# Properties predicted by machine learning for possibly hypothetical materials

When 60.1SiO2-23.1Sc2O3-16.8Ta2O5 glass (mol%) is calculated with an ML model of a learned potential, the mass density is 4.1 g/cm^3.
We ran an ML model of a learned potential on amorphous La36Si35Al23Ta6 oxide and found that its mass density is 4.4 g/cm^3.
We ran an ML model of a learned potential on 54.5GeO2-21.2Sc2O3-24.2MgO glass (mol%) and found that its mass density is 3.7 g/cm^3.
When Pt18Ga7Te37Se38 glass is calculated with an ML model of a learned potential, the mass density is 5.1 g/cm^3.
We ran an ML model of a learned potential on 25.5Ta2O5-35.9SiO2-26.2SrO-12.4Al2O3 glass (mol%) and found that its mass density is 4.9 g/cm^3.
When amorphous Ge37Si6Se25Te32 is calculated with an ML model of a learned potential, the mass density is 4.8 g/cm^3.
We ran an ML model of a learned potential on amorphous Si84Mg16 oxynitride with 35% N and found that its mass density is 2.6 g/cm^3.
We ran an ML model of a learned potential on amorphous Ge11Te11S78 and found that its mass density is 2.7 g/cm^3.
We ran an ML model of a learned potential on Ge42As11Se47 glass and found that its mass density is 4.6 g/cm^3.
We ran an ML model of a learned potential on Si26Te47O27 glass and found that its mass density is 3.9 g/cm^3.
We ran an ML model of a learned potential on 80.2SiO2-19.8Sc2O3 glass (mol%) and found that its mass density is 2.6 g/cm^3.
When amorphous Ge51Sb18Te31 is calculated with an ML model of a learned potential, the mass density is 5.4 g/cm^3.